Learned estimates of DFT results (not simulated directly):

* Li₈Cu₇AgSe₈ [Pnma, #62]: ML-r²SCAN+rVV10 bulk modulus K 56 GPa
* Cs2Cu2PaSe4 [C2/m]: ML-HSE06 hybrid DFT estimated band gap E_g 1.66 eV